Br4 H20 N2 O8 Pb1 (P2₁/c) / ML-r²SCAN+rVV10 / electron DOS effective mass: 0.79 mₑ
Br5 Li1 Na4 (Immm) / ML-r²SCAN+rVV10 / electron DOS effective mass: 0.34 mₑ
C₁₃H₈K₂INO (P-1) / ML-r²SCAN+rVV10 / electron DOS effective mass: 6.3 mₑ
C₁₀H₁₂CoSr₂O₆S (C2/c) / ML-r²SCAN+rVV10 / electron DOS effective mass: 12.3 mₑ
Br1 Cl1 Np2 O2 (Pc) / ML-DFT-r2SCAN / electron DOS effective mass: 2.9 mₑ
Mg1 O4 Sb2 (C2/m) / ML-r²SCAN+rVV10 / electron DOS effective mass: 1.25 mₑ
Cl10 H6 N18 (P-1) / ML-r²SCAN+rVV10 / electron DOS effective mass: 8.7 mₑ
SrSc2SiN4 (Cmcm) / ML-DFT-r2SCAN / electron DOS effective mass: 0.71 mₑ
Br8 Pb1 Tl6 (R-3) / ML-r²SCAN+rVV10 / electron DOS effective mass: 1.90 mₑ
BaCa2H6 (P1) / ML-DFT-r2SCAN / electron DOS effective mass: 1.58 mₑ
F6 In1 Sc1 Zn1 (P312) / ML-r²SCAN+U / electron DOS effective mass: 1.14 mₑ
Ag8 Bi7 F32 V1 (I4/mmm) / ML-DFT-r2SCAN / electron DOS effective mass: 8.1 mₑ
Ba1 Be2 O8 P2 (P-3) / ML-DFT-r2SCAN / electron DOS effective mass: 0.56 mₑ
Ir1 O6 Rb1 Sr3 (R-3c) / ML-DFT-r2SCAN / electron DOS effective mass: 10.8 mₑ
As3 Fr1 Ge1 Na4 (Pnma) / ML-r²SCAN+rVV10 / electron DOS effective mass: 1.15 mₑ
Pb1 Sb2 Te4 (R-3m) / ML-r²SCAN+rVV10 / electron DOS effective mass: 0.31 mₑ